Machine-learning estimates, not calculations

θ-Al2O3 in C2/m, Cu at an interstitial site immediately neighbouring Zr substituting for Al by estimated HSE06 => charge-neutral pair binding energy 1.97 eV
m-HfO2, interstitial K next to interstitial Li by ML-estimated HSE06 => neutral complex dissociation energy 0.77 eV
4H-SiC in P63mc, single Sc atom replacing Si and substitutional Al on the C site side by side by ML-HSE06 (remark: shallow levels aren't counted) => CBM-referenced depth of ε(+3/+2) 2.86 eV
monoclinic ZrO2, extra K atom between lattice sites and O substituting for Zr side by side by ML-estimated HSE06 => energy gain upon O_Zr(0) + K_i(+1) → O_Zr–K_i(+1) 1.1 eV
wurtzite AlN in P63mc, In_Al substitutional defect adjacent to W substituting for Al by ML-HSE06 => binding energy of the neutral pair 0.06 eV
wurtzite GaN in P63mc, nearest-neighbor pair of a H atom at an interstitial site and Hf substituting for Ga by estimated HSE06 => binding energy evaluated at the conduction band's bottom 1.19 eV
α-quartz SiO2, F_O-Be_i pair by surrogate HSE06 (remark: shallow levels aren't counted) => (+1/-1) level measured from the valence band maximum 6.55 eV